- Cs2RbCo(CN)6 (No. 14), (0 0 1) surface plane, from the bulk band edges: ML-r2SCAN meta-GGA ionization potential 6.98 eV
- Ca2MgPd4As3 (No. 115): ML-r2SCAN meta-GGA plasma frequency 3.83 eV
- Ag(111) deposited on orthorhombic perovskite-type CaTiO3(100): ML-r²SCAN+rVV10 with HSE06 band edges electron barrier 0.29 eV
- bilayer Ti2PS2: ML-r²SCAN+rVV10 (remark: this method failed a lab check) work of separation 0.371 J/m²
- a-SiO2/a-HfO2 heterostructure with a ternary oxide interlayer of 50 cation% Nd and 50 cation% Gd: ML-r2SCAN meta-GGA (remark: a learned potential made the glass; this method failed a lab check; the HfO2 is largely crystalline) threshold shift -0.525 V
- La17TaMn3Sn3O36 (No. 1): ML-r2SCAN meta-GGA predicted band gap 0.87 eV
- CdBeTe2 (No. 33): ML-G0W0 with spin-orbit coupling predicted band gap 2.85 eV
- BaAu3GaS4 (No. 7), (1 1 -3) surface plane: ML-r2SCAN meta-GGA ionization potential 5.46 eV
- Al2CO5 (No. 58), Al-on-C antisite defect (Al_{C}): ML-DD-RSH-CAM (remark: further charges may be stable) transition level above valence band (0/-1) 3.82 eV
- CaIn4Pb5 (No. 65): ML-r2SCAN meta-GGA predicted band gap 0.00 eV
- TiN(100) deposited on InSb(110): ML-r²SCAN+rVV10 with HSE06 band edges (remark: this method failed a lab check) electron barrier -0.06 eV
- Sc6U3Ag3O22 (No. 2), U-site Sm (Sm_{U}): ML-r²SCAN with HSE06 band edges (remark: further charges may be stable; 4f levels left out) transition level above valence band (0/-1) 0.48 eV
- chalcopyrite BeGeN2, Ge-site Mn (Mn_{Ge}): ML-r²SCAN with HSE06 band edges (remark: further charges may be stable) transition level above valence band (+1/0) 1.68 eV
- Ca2ZnRu3Rh3O18 (No. 65): ML-r2SCAN meta-GGA predicted band gap 0.00 eV
- Al(111) deposited on ferroelectric orthorhombic ZrO2(110), fit 2: ML-r²SCAN+rVV10 with HSE06 band edges (remark: this method failed a lab check) electron barrier 1.14 eV
- amorphous silicon-antimony-selenium (9 at.% Si, 17 at.% Sb and 74 at.% Se): ML-r²SCAN+rVV10 (remark: a learned potential made the glass) density 4.44 g/cm³
- ZrRhAl (No. 187): ML-r2SCAN meta-GGA resistivity at 300 K 36.4 μΩ cm
- SrZrO3/K0.5Ag0.5NbO3 heterojunction, coherently strained to (001)-oriented LaAl0.5Sc0.5O3: an ML model of a dielectric-dependent hybrid+SOC (remark: this method failed a lab check) hole barrier from the first layer into the second -0.86 eV
- amorphous ZrO2/AlTl interface: ML-r2SCAN meta-GGA (remark: a learned potential made the glass) unrelaxed work of separation 1.26 J/m²
- Cu(001) deposited on A-type sesquioxide-type La2O3(0001): ML-r²SCAN+rVV10 (remark: this method failed a lab check) work of separation 1.03 J/m²
- a-Al31.3Hf5.1Ba3.2O60.4: ML-r2SCAN meta-GGA (remark: a learned potential made the glass) static dielectric constant 10.2
- In3Ga5Se10S (No. 8): ML-r2SCAN meta-GGA electron effective mass 0.273 m_e
- Rh(001) on C-ended MoC(0001) (tungsten carbide structure): ML-r²SCAN+rVV10 (remark: this method failed a lab check) work of separation 6.28 J/m²
- LiHfN2 (R3m), (01-15) surface: ML-r2SCAN meta-GGA adsorption energy of OH by r2SCAN -0.84 eV
- β-In0.5Ga1.5O3/β-Ga2O3 heterojunction, coherently strained to (−201)-oriented β-Al0.25In0.25Ga1.5O3: an ML model of a dielectric-dependent hybrid+SOC (remark: this method failed a lab check) hole barrier from the first layer into the second 0.24 eV
- Mg8V6Zn3Ni3O30 (No. 12): ML-r²SCAN+U electron effective mass 11.4 m_e
- amorphous Lu48Al41Se11 oxide: ML-r²SCAN+rVV10 (remark: a learned potential made the glass) formation energy -3.33 eV/atom
- a-Si22.7B7.1Hf2.8Ba2.8O64.5: ML-r2SCAN meta-GGA (remark: a learned potential made the glass) static dielectric constant 5.41
- ordered In0.5Al0.5P (No. 115), Al-on-In antisite defect (Al_{In}), in the growth that favours it most: ML-r²SCAN+rVV10 with HSE06 band edges (remark: further charges may be stable) formation energy with Fermi level in mid gap -0.02 eV
- CdZn4Se5 (R3m), Au on Cd's site: ML-r²SCAN with HSE06 band edges (remark: further charges may be stable) transition level above valence band (0/-1) 0.90 eV
- Cs4Rb3CaTl2Br11 (No. 6): ML-r²SCAN+rVV10 hole mass 2.66 m_e
- C30H28F4P12O6 (No. 2): ML-r²SCAN+rVV10 predicted band gap 3.69 eV